Wherever a method is named below, the value is a machine-learned estimate of what it would give, not a calculation or measurement. Some random noise has been added.

For the vacancy-dopant cluster GaBe3V in diamond-cubic Ge (Fd-3m) (remark: all defects neutral), the total binding energy at the ML-predicted HSE level of theory is about 2.4 eV.
For selenium on a host lattice site at the Ta/SiGe(001) interface (remark: an idealized interface), we find the ML-predicted r²SCAN interface segregation energy to be -2.5 eV.
For the interstitial trapping energy for the sulfur interstitial held at the vacancy-centred In4V cluster in diamond cubic silicon (Fd-3m) (remark: all defects neutral), the ML-predicted HSE value is about 3.95 eV.
For the complex formed by bromine on the oxygen site and molybdenum at an interstitial site in rutile TiO<sub>2</sub>, the complex binding energy (neutral pair from neutral constituents, positive means attraction) expected from ML-predicted HSE is -0.4 eV.
For substitutional tellurium where Li meets Si(001) (remark: an idealized interface), the dopant segregation energy (positive if the dopant prefers the semiconductor interior to every interface site) expected from ML-predicted r²SCAN is -5.0 eV.
Density functional theory with ML-predicted r²SCAN+rVV10 puts the relaxed interfacial work of separation for the Ba(110)/Zr-terminated ZrB2(0001) (aluminium diboride structure) boundary decorated with 1.9 atoms/nm² of hydrogen (remark: this method has passed no lab check, and failed one on pairs that react) at 1.7 J/m².
For the film-substrate work of separation (including relaxation, with the impurity remaining on the surface where it is more stable) of TaN-terminated Ta2N(-12-11) (ε-Fe2N structure) covered first with boron at 3.9 atoms per nm² and then with In(101) (remark: this method has passed no lab check, and failed one on pairs that react), ML-predicted r²SCAN+rVV10 yields 1.80 J/m².
The pairing energy for neutral pair from neutral constituents (positive means attraction) for interstitial H next to interstitial Ru in zinc-blende SiGe (F-43m, an ordered alloy), according to ML-predicted HSE, is 1.4 eV.
For a single zirconium interstitial bound to the Ga3V complex in diamond-cubic Ge (Fd-3m), the neutral-interstitial binding energy expected from ML-predicted HSE is 2.7 eV.
For the vacancy–Be complex (VSi–BeSi) in beta-silicon nitride, we find the ML-predicted HSE binding energy (positive if they attract) (between neutral defects) to be 1.78 eV.
The value we adopt for the ML-predicted HSE E_b for neutral defects (positive if bound) of the W_Ge-Ag_Ge associate in diamond-cubic germanium (No. 227) is about 0.94 eV.
